Approximate values: calculated results with some random noise added.

We consider Al on the Zn site paired with Al on the Zn site (Al_Zn–Al_Zn) in zinc-blende ZnTe, for which the approximate hybrid DFT (HSE06) binding energy (positive if they attract) (between neutral defects) is 0.58 eV.
Estimated binding energy (positive if they attract) (between neutral defects) for Cl on the S site paired with Na on the Zn site (Cl_S–Na_Zn) in cubic zinc sulfide (approximate hybrid DFT (HSE06)): about 4.0 eV.
Checked the approximate hybrid DFT (HSE06) binding energy (positive if they attract) (between neutral defects) for a substitutional Bi atom paired with a vacancy (Bi_Si–Va_Si) in c-silicon and got about 2.35 eV.
The approximate hybrid DFT (HSE06) functional places the binding energy (positive if they attract) (between neutral defects) for H in an interstitial position paired with H in an interstitial position (H_i–H_i) in molybdenite (molybdenum disulfide) (P6_3/mmc) at about 2.08 eV.
Method: approximate hybrid DFT (HSE06); property: binding energy (positive if they attract) (between neutral defects); structure: B on the C site paired with O on the C site (B_C–O_C) in 4H-silicon carbide (P6_3mc); value: 2.8 eV.
The predicted binding energy (positive if they attract) (between neutral defects) for Al on the B site paired with Be on the B site (Al_B–Be_B) in hexagonal boron nitride, using approximate hybrid DFT (HSE06), is about 0.50 eV.
The entry for Sc on Ga's site next to interstitial N in wurtzite GaN (P63mc) records the approximate hybrid DFT (HSE06) binding energy (positive if they attract) (between neutral defects) as about 0.71 eV.
Using approximate hybrid DFT (HSE06), we find that the binding energy (positive if they attract) (between neutral defects) for a substitutional Be atom paired with a substitutional S atom (Be_C–S_C) in cubic diamond (carbon) is 9.3 eV.
At the approximate hybrid DFT (HSE06) level, the binding energy (positive if they attract) (between neutral defects) for a vacant O site paired with a vacant O site (Va_O–Va_O) in rock-salt magnesium oxide is 0.13 eV.
In approximate hybrid DFT (HSE06), the binding energy (positive if they attract) (between neutral defects) associated with C on the N site paired with Mg on the Ga site (C_N–Mg_Ga) in wurtzite gallium nitride is 1.27 eV.
For the binding energy (positive if they attract) (between neutral defects) of Li on Ga's site next to Sn on Ga's site in beta-Ga2O3 (C2/m), approximate hybrid DFT (HSE06) yields about 3.31 eV.
With the approximate hybrid DFT (HSE06) functional, the binding energy (positive if they attract) (between neutral defects) for F on the O site paired with Mg on the Ti site (F_O–Mg_Ti) in anatase titanium dioxide works out to about 3.08 eV.
As for Mg on the Zr site paired with Mg on the Zr site (Mg_Zr–Mg_Zr) in monoclinic zirconia (P2_1/c) (remark: the host may rearrange around Mg_Zr–Mg_Zr(0)), the binding energy (positive if they attract) (between neutral defects) with approximate hybrid DFT (HSE06) comes out at about 1.22 eV.
For a system consisting of O on N's site next to a vacancy of Si in Si2N2O (Cmc21) (remark: O_N–v_Si can rearrange into a lower defect; v_Si can rearrange into a lower defect), the approximate hybrid DFT (HSE06) binding energy (positive if they attract) (between neutral defects) is about 5.18 eV.
